Approximate values from a learned model for real and hypothetical materials (not first-principles results)

Task: estimate the ML-r2SCAN result for Na2AlNbN4 (C2/c).
Answer: high-frequency dielectric constant 5.36

Task: estimate the ML-r2SCAN result for Ge3P4 (No. 215).
Answer: high-frequency dielectric constant 14.3

Task: estimate the ML-HSE06 result for Ca2MnTiO6 (I4/m).
Answer: high-frequency dielectric constant 5.64

Task: estimate the ML-HSE06 result for BeZnTe2 (No. 115).
Answer: high-frequency dielectric constant 7.10

Q: What does ML-r2SCAN give for Sn2GeRuS4 (No. 9)?
A: The high-frequency dielectric constant is 12.7.

Task: estimate the ML-r2SCAN result for Lu2Se2S (No. 166).
Answer: high-frequency dielectric constant 6.29

Q: What does ML-HSE06 give for BaHf2O5 (No. 139)?
A: The high-frequency dielectric constant is 3.92.

Q: What does ML-HSE06 give for NiMn4O5 (No. 87)?
A: The high-frequency dielectric constant is 4.87.

Q: What does ML-r2SCAN and r2SCAN+rVV10 give for K2MgTe2I8 (No. 29)?
A: The high-frequency dielectric constant is 5.16.

Task: estimate the ML-r2SCAN result for ScY5N6 (No. 12).
Answer: high-frequency dielectric constant 9.6

Task: estimate the ML-HSE06 result for Li2Hf2MgZrC2N8 (No. 2).
Answer: high-frequency dielectric constant 5.25

Task: estimate the ML-r2SCANh result for AcIn2GaSnPb3S10 (No. 2).
Answer: high-frequency dielectric constant 7.45

Task: estimate the ML-HSE06 result for ScGeO2(BO3) (No. 9).
Answer: high-frequency dielectric constant 3.42

Task: estimate the ML-HSE06 result for beryllium silicate (Be2SiO4) (No. 62).
Answer: high-frequency dielectric constant 2.71

Q: What does ML-PBE0 give for silver metavanadate (AgVO3) (No. 62)?
A: The high-frequency dielectric constant is 4.30.

Q: What does ML-r2SCAN+U and HSE06 give for NaGa(AsO4)F (P-1)?
A: The high-frequency dielectric constant is 2.82.